Estimated by a model fitted to DFT

At the surrogate HSE06 level, S on O's site next to Y on In's site in bixbyite In2O3 (Ia-3) (remark: shallow levels aren't counted) shows a charge-state transition level (+6/+4) referenced to the VBM of 0.67 eV.
According to ML-predicted HSE06, a nitrogen–molybdenum defect pair (N_i–Mo_Sc) in cubic scandium sesquioxide (remark: shallow levels aren't counted) has a charge-state transition level (-2/-3) referenced to the VBM of 4.93 eV.
According to surrogate HSE06, a vacancy–tellurium defect pair (V_Si–Te_O) in hafnium(IV) silicate (I41/amd) (remark: shallow levels aren't counted) has a charge-state transition level (+2/0) referenced to the VBM of 2.1 eV.
According to ML-HSE06, Sb on C's site next to interstitial Cr in 4H-SiC (P63mc) (remark: shallow levels aren't counted) has a charge-state transition level (+2/+1) referenced to the VBM of 1.82 eV.